formula	theory	remark	work of separation [J/m²]
Sn(100) (I4<sub>1</sub>/amd) grown on MgPdF<sub>6</sub>(11-20) (R-3)	ML-r2SCAN+rVV10	this method failed a lab check	2.7